Estimates, from a fitted model

# ML-estimated melting point [kelvins]; ML-estimated hardness [gigapascals]; ML-estimated atomic volume [Å³]
Ca₃KBr₇ = 919 0.53 33.2
W₃Sm₂O₁₂ (#15) = 1498 4.89 13.95
FeAl₂Se₄ = 1433 2.90 23.2
BiNi₂Na₂F₉ = 1109 2.09 12.65
AgNb₃ = 1675 4.49 17.77
EuRbI₃ = 895 0.51 46.0
InCa₂PN₄ = 1853 8.9 13.13
GdSn = 1763 2.31 27.8
Sb₂P = 859 1.73 25.9
Ni2HgSnS4 = 1086 2.17 19.10
Ag₂Er₂Pr₃Sb₃S₁₆ = 1226 2.33 22.6
Pd₂SeO₃ = 1105 4.45 14.14
Re₂GaI₅ = 860 1.73 33.0
Pm₂Se₃ = 1986 2.77 25.4
Cs3Sb2PdBr11 = 717 0.69 36.0
TbSb₃ = 1258 2.04 27.0
SrKBr₃ = 920 0.259 35.3
GeBiCl₅ = 472 0.92 29.7
B₂Pt = 1660 16.0 9.63
Na₃SbTe₃ = 797 0.92 31.9
P₂Pd₅ (#15) = 1273 4.27 14.44
Si₄PbO₉ = 1432 7.2 12.87
LuMgCo4 = 1508 4.43 14.39
Ba8Si2PtO14 = 1824 5.8 16.77